ML-DFT-r2SCAN predicts that Sn/Sr site exchange in tetragonal Sr3SnO5 in P4/ncc (charge: 0) has an energy cost of swapping two nearby atoms of 2.93 eV. ML-DFT-r2SCAN predicts that P/O site exchange in cubic RhPO in P213 (charge: 0) has an energy cost of swapping two nearby atoms of 3.31 eV. ML-DFT-r2SCAN predicts that Ga/In site exchange in tetragonal InGaAs2 in P-4m2 (charge: 0) has an energy cost of swapping two nearby atoms of -0.10 eV. ML-r²SCAN+U gives Ti and Ni on each other's sites in TiCr5Ni3O17 in P1 (charge: 0) an energy cost of swapping two nearby atoms of 0.16 eV. ML-r²SCAN+rVV10 predicts that Ta/S site exchange in tetragonal Ta4SbS in P4mm (charge: 0) has an energy cost of swapping two nearby atoms of 2.79 eV. ML-r²SCAN+rVV10 predicts that Ba/La site exchange in monoclinic Ba3LaCuAs4 in P21/c (charge: 0) has an energy cost of swapping two nearby atoms of 0.68 eV. ML-DFT-r2SCAN gives Y/N site exchange in monoclinic Y2CrN4 in P21/m (charge: 0) an energy cost of swapping two nearby atoms of 8.46 eV. ML-DFT-r2SCAN gives B/Ti site exchange in hexagonal Ti2B in P63/mmc (charge: 0) an energy cost of swapping two nearby atoms of 5.42 eV. ML-r²SCAN+U predicts that Na and Co on each other's sites in NaCoF6 in R-3m (charge: 0) has an energy cost of swapping two nearby atoms of 3.48 eV. ML-r²SCAN+rVV10 gives Te/K site exchange in monoclinic K2ScSbTe4 in P2/m (charge: 0) an energy cost of swapping two nearby atoms of 2.83 eV. ML-DFT-r2SCAN predicts that Rh/Si site exchange in tetragonal La8Si3Ge9Rh4 in P4222 (charge: 0) has an energy cost of swapping two nearby atoms of 1.26 eV. ML-DFT-r2SCAN predicts that Si/Ni site exchange in cubic Ni21Si2C6 in Fm-3m (charge: 0) has an energy cost of swapping two nearby atoms of 1.33 eV. ML-DFT-r2SCAN predicts that Si/Mo site exchange in hexagonal Sr2Mo3Si3 in P-6m2 (charge: 0) has an energy cost of swapping two nearby atoms of 3.02 eV. ML-DFT-r2SCAN predicts that Fe/W site exchange in tetragonal W2FeB2 in P4/mbm (charge: 0) has an energy cost of swapping two nearby atoms of 1.43 eV. ML-DFT-r2SCAN predicts that Zn/Ge site exchange in monoclinic Zn6Ge5 in C2/m (charge: 0) has an energy cost of swapping two nearby atoms of 0.37 eV. ML-DFT-r2SCAN predicts that Ta/Si site exchange in hexagonal TaSi in P-6m2 (charge: 0) has an energy cost of swapping two nearby atoms of 4.82 eV.